Estimated by a model fitted to DFT

Formula, Theory, Remark, Work of separation [J/m²]
Pm-3n Nb3Te(110) on Ia-3 In2O3(110), ML-r2SCAN+rVV10, this method failed a lab check: work of separation, 3.59
B2 PrMg(100)/bcc Na(100) interface, ML-r2SCAN+rVV10, -, 0.68
bcc Li(100)/cubic TiRu(100) interface, ML-r2SCAN+rVV10, -, 2.6
L12 HfIr3(111)/tetragonal CuAl2(110) interface, ML-r2SCAN+rVV10, -, 4.79
cubic NiMnSb(100)/hexagonal Co(0001) interface, ML-r2SCAN+rVV10, -, 3.59
rhombohedral RbLaSe2(10-14)/cubic C(110) interface, ML-r2SCAN+rVV10, -, 0.81
cubic TmAu(110)/hexagonal NbN(10-10) interface, ML-r2SCAN+rVV10, -, 2.62
rhombohedral LaAlO3(0001)/InSe(0001) [P-6m2] interface, ML-r2SCAN+rVV10, -, 0.29
hexagonal Co(10-10)/ε-ZnO2H2(010) interface, ML-r2SCAN+rVV10, this method failed a lab check: work of separation, 1.48
hexagonal Mg(10-11)/orthorhombic FeP2(001) interface, ML-r2SCAN+rVV10, this method failed a lab check: work of separation, 2.27
Zr(0001) in contact with PtCoO2(11−20), ML-r2SCAN+rVV10, "this method has passed no lab check, and failed one on pairs that react", 5.01
orthorhombic BaCl2(001)/orthorhombic TlAgTe(100) interface, ML-r2SCAN+rVV10, -, 0.52
Fm-3m ZrB12(110) on Pnnm In4Te3(010), ML-r2SCAN+rVV10, this method failed a lab check: work of separation, 0.93
Fddd RuAl2(001) on R3m Sb2TeSe2(0001), ML-r2SCAN+rVV10, -, 1
NiAl(110) in contact with SrHfO3(001), ML-r2SCAN+rVV10, this method failed a lab check: a work of adhesion's change between two substrates, 1.45
cubic Ca(111)/cubic Rb2O(110) interface, ML-r2SCAN+rVV10, this method failed a lab check: work of separation, 0.77
fcc Co(100)/fluorite-type DyH2(111) interface, ML-r2SCAN+rVV10, -, 2.42
hexagonal PdTe(10-10)/PbFCl-type NdOCl(001) interface, ML-r2SCAN+rVV10, this method failed a lab check: work of separation, 0.22
monoclinic TaSe3(001)/fcc Pd(111) interface, ML-r2SCAN+rVV10, -, 1.82
tetragonal SrNb4O6(001)/hexagonal BeO(10-10) interface, ML-r2SCAN+rVV10, this method failed a lab check: work of separation, 2
cubic RuAl(100)/rhombohedral Ti2O3(11-20) interface, ML-r2SCAN+rVV10, -, 3.57
La(111) in contact with AlF3(11−20), ML-r2SCAN+rVV10, this method failed a lab check: a work of adhesion's change between two substrates, 0.77
anti-ThCr2Si2-type Gd2BiO2(103)/L12 ScRh3(100) interface, ML-r2SCAN+rVV10, -, 2.46
Rh(111) in contact with TiAl-terminated Ti3AlN(111), ML-r2SCAN+rVV10, "this method has passed no lab check, and failed one on pairs that react", 5.98
R3m NiS(10-11) on I4/mmm ZrH2(112), ML-r2SCAN+rVV10, -, 2.53
tetragonal FeNi(100)/hexagonal AlN(10-10) interface, ML-r2SCAN+rVV10, this method failed a lab check: work of separation, 2.18
α-Th(100)/D88 Ti5Si3(10-10) interface, ML-r2SCAN+rVV10, -, 2.83
rutile IrO2(100)/antiperovskite Na3OCl(110) interface, ML-r2SCAN+rVV10, this method failed a lab check: work of separation, 1.31
hexagonal Mg(0001)/cubic CdS(110) interface, ML-r2SCAN+rVV10, this method failed a lab check: work of separation, 0.97
Fm-3m ZrN(100) on Fm-3m ThP(100), ML-r2SCAN+rVV10, -, 1.24
W(110) on Li2O(110) (antifluorite structure), ML-r2SCAN+rVV10, this method failed a lab check: a work of adhesion's change between two substrates, 1.62
rhombohedral NaNO3(10-11)/hexagonal AlN(11-20) interface, ML-r2SCAN+rVV10, -, 0.75